a-Ta0.59Ba0.18Ti0.15Ge0.08O2.11 was studied in ML-r2SCAN+rVV10 (remark: a learned potential made the glass), where its mass per unit volume equals 6.59 g/cm³.
amorphous Zn66In27W7 oxide was studied in ML-r2SCAN+rVV10 (remark: a learned potential made the glass), where its mass per unit volume equals 6.25 g/cm³.
amorphous Ta0.39Fe0.37B0.24 alloy was studied in ML-DFT-r2SCAN (remark: a learned potential made the glass), where its mass per unit volume equals 12.38 g/cm³.
Within ML-r2SCAN+rVV10, amorphous tin calcium oxynitride (Sn0.88Ca0.12O1.253N0.418) (remark: a learned potential made the glass) is found to have a mass per unit volume of 6.14 g/cm³.
amorphous Si72Ta28 oxynitride with 55% N was studied in ML-r2SCAN+rVV10 (remark: a learned potential made the glass), where its mass per unit volume equals 4.85 g/cm³.
Within ML-r2SCAN+rVV10, a-Pb0.61S0.34Ga0.05 (remark: a learned potential made the glass) is found to have a mass per unit volume of 7.45 g/cm³.
amorphous hafnium magnesium oxynitride (Hf0.81Mg0.19O1.081N0.486) was studied in ML-r2SCAN+rVV10 (remark: a learned potential made the glass), where its mass per unit volume equals 9.00 g/cm³.
amorphous W55Zr45 oxide was studied in ML-r2SCAN+rVV10 (remark: a learned potential made the glass), where its mass per unit volume equals 5.57 g/cm³.
amorphous Al34In26Sn25Se15 oxide was studied in ML-r2SCAN+rVV10 (remark: a learned potential made the glass), where its mass per unit volume equals 5.38 g/cm³.
Within ML-r2SCAN+rVV10, a-Hf0.46Al0.42Si0.09Ti0.03O1.79 (remark: a learned potential made the glass) is found to have a mass per unit volume of 6.41 g/cm³.
Within ML-r2SCAN+rVV10, amorphous In35Ga32La25Sn8 oxide (remark: a learned potential made the glass) is found to have a mass per unit volume of 6.20 g/cm³.
Within ML-r2SCAN+rVV10, a-Ta0.68Al0.2P0.12O2.3 (remark: a learned potential made the glass) is found to have a mass per unit volume of 6.15 g/cm³.
Within ML-r2SCAN+rVV10, a-Se0.63Sb0.2Ge0.17 (remark: a learned potential made the glass) is found to have a mass per unit volume of 4.65 g/cm³.
a-Sn0.44Mg0.32In0.13Ga0.11O1.56 was studied in ML-r2SCAN+rVV10 (remark: a learned potential made the glass), where its mass per unit volume equals 5.70 g/cm³.
Within ML-r2SCAN+rVV10, a-Ge0.39Se0.32S0.17Sb0.12 (remark: a learned potential made the glass) is found to have a mass per unit volume of 4.57 g/cm³.
Within ML-DFT-r2SCAN, amorphous Fe0.59Y0.31B0.1 alloy (remark: a learned potential made the glass) is found to have a mass per unit volume of 5.85 g/cm³.
a-Te0.51Ge0.26In0.23 was studied in ML-r2SCAN+rVV10 (remark: a learned potential made the glass), where its mass per unit volume equals 5.70 g/cm³.
amorphous Ta72P15Pt13 was studied in ML-DFT-r2SCAN (remark: a learned potential made the glass), where its mass per unit volume equals 15.42 g/cm³.
Within ML-r2SCAN+rVV10, a-Se0.56Sb0.35Ge0.09 (remark: a learned potential made the glass) is found to have a mass per unit volume of 5.08 g/cm³.
Within ML-r2SCAN+rVV10, amorphous Ta-Ge-Ti-Zr-O (cation ratio Ta:Ge:Ti:Zr = 53:23:13:11) (remark: a learned potential made the glass) is found to have a mass per unit volume of 6.17 g/cm³.
Within ML-r2SCAN+rVV10, a-Zr0.83K0.17O1.75 (remark: a learned potential made the glass) is found to have a mass per unit volume of 5.08 g/cm³.
Within ML-r2SCAN+rVV10, amorphous Zr56Hf26Ta12Ti6 oxide (remark: a learned potential made the glass) is found to have a mass per unit volume of 6.81 g/cm³.
Within ML-r2SCAN+rVV10, amorphous W44Sn41In15 oxide (remark: a learned potential made the glass) is found to have a mass per unit volume of 6.35 g/cm³.
Within ML-r2SCAN+rVV10, a-Se0.47Ge0.43Te0.1 (remark: a learned potential made the glass) is found to have a mass per unit volume of 4.74 g/cm³.
amorphous Co0.69B0.27W0.04 alloy was studied in ML-DFT-r2SCAN (remark: a learned potential made the glass), where its mass per unit volume equals 8.92 g/cm³.
a-La0.9Si0.1O1.55 was studied in ML-r2SCAN+rVV10 (remark: a learned potential made the glass), where its mass per unit volume equals 6.00 g/cm³.
Within ML-DFT-r2SCAN, iron-iridium-cobalt-tungsten glass (68 at.% Fe, 16 at.% Ir, 11 at.% Co and 5 at.% W) (remark: a learned potential made the glass) is found to have a mass per unit volume of 10.81 g/cm³.
amorphous Ti0.48Zr0.4Ta0.12 alloy was studied in ML-DFT-r2SCAN (remark: a learned potential made the glass), where its mass per unit volume equals 6.79 g/cm³.
amorphous hafnium phosphorus oxynitride (Hf0.82P0.18O1.735N0.237) was studied in ML-r2SCAN+rVV10 (remark: a learned potential made the glass), where its mass per unit volume equals 8.19 g/cm³.
Within ML-r2SCAN+rVV10, a-Ge0.75Al0.25O1.88 (remark: a learned potential made the glass) is found to have a mass per unit volume of 3.63 g/cm³.
Within ML-r2SCAN+rVV10, a-Hf0.38Al0.33Ca0.29O1.55 (remark: a learned potential made the glass) is found to have a mass per unit volume of 5.72 g/cm³.
amorphous Ni0.68Ir0.18Ta0.14 alloy was studied in ML-DFT-r2SCAN (remark: a learned potential made the glass), where its mass per unit volume equals 13.53 g/cm³.